crystal & space group & theory & predicted SOC-corrected minimum direct gap [eV] \\
\hline
Rb$_3$Na$_3$Pa$_2$Ge$_4$Te$_{12}$ & #143 & ML-r2SCAN+rVV10 & 0.9 \\
Ba$_2$LaNpS$_6$ & #14 & ML-HSE06 hybrid DFT & 1.7 \\
LiSrPuO$_5$ & #71 & ML-HSE06 hybrid DFT & 2.7 \\
MgHf(SeO4)3 & R3c & ML-r2SCAN meta-GGA & 4.6 \\